These calculated values have been blurred a little, so none is exact

When S substituting for O paired with W in place of one Hf atom in baddeleyite-type HfO2 is calculated with approximate HSE06 (remark: a level of S_O–W_Hf may be missing), the transition level below conduction band (+4/+2) is 4.4 eV.
We ran approximate HSE06 on the H interstitial and an extra H atom between lattice sites on neighbouring sites in cuprite Cu2O (remark: the host may rearrange around H_i–H_i(-2)) and found that its 0/-2 thermodynamic level below the CBM is 0.29 eV.
When Hf substituting for Si paired with interstitial Na in alpha-quartz SiO2 is calculated with approximate HSE06 (remark: the host may rearrange around Hf_Si–Na_i(-1)), the transition level below conduction band (+1/-1) is 1.55 eV.
When substitutional Si on the Zr sublattice next to an Y_Zr substitution in monoclinic ZrO2 (space group P21/c) is calculated with approximate HSE06 (remark: some electrons of Si_Zr–Y_Zr(-3) may be the host's own), the ε(-1/-3) measured down from the conduction band edge is 0.11 eV.
We ran approximate HSE06 on a complex of one B atom in place of a host Al atom and the S-on-N substitution at nearest-neighbour separation in wurtzite AlN (space group P63mc) and found that its transition level below conduction band (+1/-1) is 0.43 eV.
We ran approximate HSE06 on the Al_Zr-N_O complex in HfZrO4 (space group Pc) (an ordered alloy) (remark: the host may rearrange around Al_Zr–N_O(+4)) and found that its distance of the +4/+3 level below the conduction band is 4.23 eV.
When Ga at a Si site next to a vacant Si site in diamond cubic Si is calculated with approximate HSE06, the +1/0 thermodynamic level below the CBM is 1.07 eV.
When the F_C-Sc_Si complex in 4H-SiC is calculated with approximate HSE06, the depth of the +1/0 level below the CBM is 1.93 eV.
When the Li_Ga-S_O complex in β-Ga2O3 is calculated with approximate HSE06, the E_C − ε(+2/0) is 1.77 eV.